formula  functional  remark  Ev(first layer) - Ev(second layer) [eV]
β-Ga2O3/β-AlIn0.25Ga0.75O3 heterostructure (substrate: β-Al0.75Ga1.25O3(010))  an ML model of a dielectric-dependent hybrid+SOC  this method failed a lab check  0.1